Rough figures, taken from calculations and perturbed at random

Q: What does approximate DFT-HSE06 give for C on N's site next to C on N's site in beta-Si3N4 (P63/m)?
A: The binding energy (positive if they attract) (between neutral defects) is 2.73 eV.

Q: What does approximate DFT-HSE06 give for fluorine substituting for oxygen complexed with a vacant oxygen site (F_O–Va_O) in monoclinic hafnium dioxide (P2₁/c, monoclinic)?
A: The binding energy (positive if they attract) (between neutral defects) is 0.69 eV.

Task: estimate the approximate DFT-HSE06 result for Mg on Al's site next to a vacancy of Al in rhombohedral LaAlO3 (R-3c).
Answer: binding energy (positive if they attract) (Fermi level at the conduction band's bottom) -0.16 eV

Q: What does approximate DFT-HSE06 give for carbon substituting for sulfur complexed with the hydrogen interstitial (C_S–Hᵢ) in 2H-molybdenum(IV) sulfide (P6₃/mmc, hexagonal)?
A: The binding energy (positive if they attract) (C_S(-1) + H_i(0) → C_S–H_i(-1)) is 3.96 eV.

Q: What does approximate DFT-HSE06 give for hafnium substituting for zirconium complexed with the fluorine interstitial (Hf_Zr–Fᵢ) in monoclinic zirconium oxide (remark: Hf_Zr–F_i can rearrange into a lower defect; the host may rearrange around F_i(0); F_i can rearrange into a lower defect)?
A: The binding energy (positive if they attract) (between neutral defects) is 0.29 eV.

Q: What does approximate DFT-HSE06 give for nitrogen substituting for selenium complexed with a vacant selenium site (N_Se–Va_Se) in 2H-tungsten(IV) selenide (P6₃/mmc, hexagonal) (remark: N_Se–v_Se(-2) has its parts in two layers)?
A: The binding energy (positive if they attract) (N_Se(-1) + v_Se(-1) → N_Se–v_Se(-2)) is -0.39 eV.

Q: What does approximate DFT-HSE06 give for titanium substituting for aluminum complexed with yttrium substituting for aluminum (Ti_Al–Y_Al) in α-aluminium oxide (R-3c, rhombohedral)?
A: The binding energy (positive if they attract) (Fermi level at the valence band's top) is -0.12 eV.

Q: What does approximate DFT-HSE06 give for molybdenum substituting for tungsten complexed with a vacant sulfur site (Mo_W–Va_S) in tungstenite (tungsten disulphide) (P6₃/mmc, hexagonal)?
A: The binding energy (positive if they attract) (between neutral defects) is -0.2 eV.